Predictions of a model fitted to DFT for possibly hypothetical materials (not simulated directly).

[ML-r2SCAN meta-GGA] Ca3Ge6Se10O5 (Pbam), (010) surface: IP = 5.91 eV
[ML-r²SCAN+rVV10] hexagonal Ba12Pd5Ag (P6222, #180): ΔEf = -0.35 eV per atom
[ML-r²SCAN+rVV10 with HSE06 band edges] Sc(0001) on Bi2O3(010) (bismite structure): electron Schottky barrier = 1.03 eV
[ML-r2SCAN meta-GGA] BMo2Rh2W8 (Fd-3m): bulk modulus B0 = 317 GPa
[ML-r²SCAN+U] tetragonal CuGeBO4 (I-4, #82): predicted bandgap energy = 1.25 eV
[ML-r2SCAN meta-GGA] Re3Ta gate electrode on amorphous HfSiO4, interfacial oxygen 2 nm⁻² (remark: a learned potential made the glass): work of separation with slabs frozen at the interface geometry = 1.80 J/m^2
[ML-r²SCAN with HSE06 band edges] Zn2P2O7 (C2/m), Al on Zn's site (remark: further charges may be stable): (+/0) charge transition level above the VBM = 5.51 eV
[ML-r2SCAN meta-GGA] hexagonal SrPd6As4 (P-6m2, #187): shear modulus G = 28.8 GPa
[ML-PBEsol + spin-orbit coupling] tetragonal SrZnBi2 (I4/mmm, #139): room-temperature resistivity = 42.2 μΩ cm
[ML-DD-RSH-CAM] cubic ScPdBi (F-43m, #216), Pb_{Bi} (remark: further charges may be stable): (+/0) charge transition level above the VBM = 0.01 eV
[ML-r2SCAN meta-GGA] MnIr2 (P63/mmc), (10-11) surface: E_surf = 2.50 J/m^2
[ML-HSE06 hybrid DFT] orthorhombic Ca2PdO4 (Pbam, #55), Li_{Ca} (remark: further charges may be stable): (0/−) charge transition level above the VBM = 0.39 eV
[ML-HSE06 hybrid DFT] La2SiO4(CO3) (P-1): ion-clamped dielectric constant = 3.30
[ML-r²SCAN+rVV10 with HSE06 band edges] Fd-3m MgSc2S4(100) on P-3m1 CaMg2N2(10-11), fit 2: valence band lineup (film measured from the substrate) = -1.51 eV
[ML-r²SCAN with HSE06's shift] amorphous tin-germanium-tellurium (7 at.% Sn, 24 at.% Ge and 69 at.% Te) (remark: a learned potential made the glass; this method failed a lab check): predicted Tauc-plot optical bandgap = 0.39 eV
[ML-r²SCAN+rVV10] tetragonal TmAgS2 (P-421m, #113): hole eff. mass = 0.69 m0
[ML-r2SCAN meta-GGA] orthorhombic Sr3SnOSe4 (Immm, #71): ΔEf = -1.87 eV per atom
[ML-HSE06+D3] tetragonal Ag2MgSnTe4 (I-4, #82): ΔEf = -0.36 eV per atom
[ML-r²SCAN+rVV10] amorphous Zn40Sn34Fe26 oxide (remark: a learned potential made the glass): elastic modulus (E) = 111 GPa
[ML-HSE06 hybrid DFT] monoclinic Cs3NaAg2P2 (Pm, #6), C_{P} (remark: further charges may be stable): (0/−) charge transition level above the VBM = 1.29 eV
[ML-r2SCAN meta-GGA] amorphous Na22.8Hf15.7Ge6.3O55.3 (remark: a learned potential made the glass): εs = 11.5
[ML-r2SCAN meta-GGA] rhombohedral Ba3SrHf4Bi8O24 (R3, #146), at 300 K: lattice thermal conductivity κl in the absence of isotopic disorder = 1.11 W/m·K
[ML-r2SCAN meta-GGA] orthorhombic KRbHf4O9 (Cmcm, #63): isotropic average of the lattice thermal conductivity tensor at 300 K without isotopic disorder (phonon Boltzmann equation, r2SCAN meta-GGA) = 4.0 W/m·K
[ML-r²SCAN+rVV10 with HSE06 band edges] Cd(0001)/single-layer ZrS3 contact (remark: this method failed a lab check): electron Schottky barrier = 0.03 eV
[ML-DFT (PBEsol)] monoclinic Ba2InTaO6 (P21/c, #14) (remark: without LO-TO splitting): ω_max(Γ) = 805 cm-1
[ML-r²SCAN with HSE06's shift] amorphous germanium-arsenic-antimony-tellurium (19 at.% Ge, 8 at.% As, 11 at.% Sb and 62 at.% Te) (remark: a learned potential made the glass; this method failed a lab check): predicted Tauc-plot optical bandgap = 0.58 eV
[ML-r2SCAN meta-GGA] NbMn gate electrode on amorphous ZrO2 (remark: a learned potential made the glass; this method failed a lab check): EWF = 3.94 eV
[ML-r2SCAN meta-GGA] tetragonal Fe9Si(110) slab (I41/a, #88): WF = 4.08 eV
[ML-r²SCAN with HSE06 band edges] AlGaAs2(110) contacted by V2Ga5 (remark: this method failed a lab check): electron Schottky barrier = 0.91 eV
[ML-r²SCAN+rVV10 with HSE06 band edges] Al(111) on BaO(001) (rock salt structure): electron Schottky barrier = 0.36 eV
[an ML model of a dielectric-dependent hybrid + spin-orbit coupling] β-In0.5Ga1.5O3/β-AlIn0.25Ga0.75O3 on β-In0.5Ga1.5O3(001) (remark: this method failed a lab check): valence band lineup (first layer measured from the second layer) = 0.17 eV
[ML-r²SCAN+rVV10] Sr5Ta2Nb2Cu5O20 (P21): bulk modulus B0 = 144 GPa